Values estimated by a neural network for materials that may not exist (not calculations):

Formula, Space group, Case, Method, Remark, Result
cubic Ga7BAs8, F-43m, "B_i diffusion, ion charge: 3, path: the easiest", ML-r²SCAN on a learned potential's paths, -, migration energy ΔEm 1.11 eV
amorphous Zn71B10W10Mg9 oxide, -, -, ML-r²SCAN with HSE06's shift, a learned potential made the glass; this method failed a lab check, estimated Eg (Tauc) 3.38 eV
monoclinic ordered RhIn0.8Ga0.2(31-1), C2/m, -, ML-RPBE, -, CO adsorption energy (RPBE) -1.71 eV
monoclinic Fe3Ge4Sb3, P2_1/c, -, ML-DD-r²SCANH with spin-orbit coupling, -, estimated bandgap energy 0.46 eV